These calculated values have been blurred a little, so none is exact

approximate HSE06 gives the hydrogen-vacancy pair (H_i–V_O) in beta-gallium(III) oxide [C2/m, monoclinic] (remark: the atom fills the vacancy) an E_bind (isolated defects minus complex) for V_O (q = 0) + H_i (q = +1) -> (V_O-H_i) (q = +1) of 0.62 eV.
approximate r²SCAN predicts that V_O-mediated F_O diffusion in monoclinic hafnia (q=+1) has a migration barrier in the (1 0 0) plane of 2.88 eV.